ML-r²SCAN predicts that CuCr(PO4)2 [P21/m, monoclinic] (remark: without LO-TO splitting) has an ω_max(Γ) of 1166 cm^-1. ML-r2SCAN+rVV10 gives ScSnS3 [P-3c1] (remark: without LO-TO splitting) an ω_max(Γ) of 352 cm^-1. ML-r²SCAN gives Ba2BiIrO8 [P-1] (remark: without LO-TO splitting) an ω_max(Γ) of 748 cm^-1. ML-r²SCAN predicts that Al4Ge3O12 [C2/m, monoclinic] (remark: without LO-TO splitting) has an ω_max(Γ) of 913 cm^-1. ML-r²SCAN predicts that Sr6Fe3B2S9N4 [C2/m] (remark: without LO-TO splitting) has an ω_max(Γ) of 1899 cm^-1. ML-r²SCAN predicts that SrBN2H [Pbcm, orthorhombic] (remark: without LO-TO splitting) has an ω_max(Γ) of 3331 cm^-1. ML-r²SCAN gives Zn9O2F14 [P-3, trigonal] (remark: without LO-TO splitting) an ω_max(Γ) of 589 cm^-1. ML-r²SCAN gives Ba3InTa4O12 [Im-3m, cubic] (remark: without LO-TO splitting) an ω_max(Γ) of 729 cm^-1. ML-r²SCAN predicts that Co3NiGe4 [Pm, monoclinic] (remark: without LO-TO splitting) has an ω_max(Γ) of 315 cm^-1. ML-r²SCAN gives Zr3Al [Pmmn, orthorhombic] (remark: without LO-TO splitting) an ω_max(Γ) of 256 cm^-1. ML-r2SCAN+rVV10 predicts that GeS3 [I212121] (remark: without LO-TO splitting) has an ω_max(Γ) of 474 cm^-1. ML-r²SCAN predicts that sodium amide (NaNH2) [I-4, tetragonal] (remark: without LO-TO splitting) has an ω_max(Γ) of 3586 cm^-1.